Estimates only: a machine-learned model predicted what each named method would give, and no value below is a calculation or measurement. Some random noise has been added.

Next is a cluster of three C substituted next to a vacancy in silicon with one F atom in an interstitial position attached (remark: all defects neutral), where ML-HSE06 puts the interstitial trapping energy at 3.52 eV.
Q: What is the ML-r2SCAN energy of segregation (dopant at the optimal interface site minus dopant in the semiconductor) for the Co/Ge(110) heterointerface hosting the Sb_Ge substitutional defect (remark: an idealized interface)? A: about -1.6 eV.
The ML-r2SCAN dopant segregation energy (best interface site relative to the semiconductor interior, negative if the interface is preferred) for Ta at an interstitial site at the interface of SiGe(001) with an overlayer of amorphous Dy2O3 (remark: an idealized interface; a learned potential made the glass) is -7.60 eV.
Turning to an extra Pd atom between lattice sites trapped by the dopant-decorated vacancy Si4V in germanium, the ML-HSE06 interstitial binding energy (relative to the existing neutral cluster and a distant neutral interstitial, positive if bound) amounts to 3.8 eV.
